Estimated by a model fitted to DFT

Crystal & Space group & System & Method & Result \\
\hline
zinc-blende boron nitride & - & Ga-O pair ($\mathrm{Ga_{B}}$–$\mathrm{O_{N}}$) & ML-predicted HSE06 hybrid DFT & pair binding energy (neutral pair from neutral constituents, positive if bound) 1.76 eV \\
aluminium nitride (AlN) & - & Ga-Li pair ($\mathrm{Ga_{N}}$–$\mathrm{Li_{i}}$) & ML-estimated HSE06 hybrid DFT & pair binding energy ($\mathrm{Ga_{N}}^{2+}$ + $\mathrm{Li_{i}}^{+}$ ⇌ ($\mathrm{Ga_{N}}$-$\mathrm{Li_{i}}$)$^{3+}$, positive if bound) -0.45 eV \\
o-hafnium(IV) oxide & Pca2$_{1}$, no. 29 & Fe-N pair ($\mathrm{Fe_{Hf}}$–$\mathrm{N_{O}}$) & ML-HSE06 hybrid DFT & pair binding energy ($\mathrm{Fe_{Hf}}^{-}$ + $\mathrm{N_{O}}^{-}$ ⇌ ($\mathrm{Fe_{Hf}}$-$\mathrm{N_{O}}$)$^{2-}$, positive if bound) -0.1 eV \\
4H-SiC & P63mc & interstitial Ni next to interstitial vanadium (V, which isn't a vacancy) & estimated HSE06 hybrid DFT & pair binding energy ($\mathrm{Ni_{i}}^{+}$ + $\mathrm{vanadium_{i}}^{2+}$ ⇌ ($\mathrm{Ni_{i}}$-$\mathrm{vanadium_{i}}$)$^{3+}$, positive if bound) 0.1 eV \\
elemental silicon (Si) & - & pair made of a substitutional Be dopant and vanadium at an interstitial site & estimated HSE06 hybrid DFT & pair binding energy (p-type limit, E$_{F}$ = E$_{v}$, positive if bound) 2.18 eV \\
α-quartz SiO2 & P3221 & F on O's site next to Li on Si's site & estimated HSE06 hybrid DFT & pair binding energy ($\mathrm{F_{O}}^{+}$ + $\mathrm{Li_{Si}}^{2-}$ ⇌ ($\mathrm{F_{O}}$-$\mathrm{Li_{Si}}$)$^{-}$, positive if bound) 4.38 eV \\
theta-aluminum(III) oxide & - & Nb-O pair ($\mathrm{Nb_{Al}}$–$\mathrm{O_{i}}$) & ML-estimated HSE06 hybrid DFT & pair binding energy (E$_{F}$ = E$_{v}$ + E$_{g}$/2, positive if bound) 2.99 eV \\
cubic diamond (carbon) & - & vacancy-Cu pair ($\mathrm{V_{C}}$–$\mathrm{Cu_{i}}$) & surrogate HSE06 hybrid DFT & pair binding energy ($\mathrm{V_{C}}^{-}$ + $\mathrm{Cu_{i}}^{+}$ ⇌ ($\mathrm{V_{C}}$-$\mathrm{Cu_{i}}$)$^{0}$, positive if bound) 5.84 eV \\
indium monophosphide (InP) & - & La-P pair ($\mathrm{La_{In}}$–$\mathrm{P_{In}}$) & ML-predicted HSE06 hybrid DFT & pair binding energy (neutral pair from neutral constituents, positive if bound) 0.37 eV \\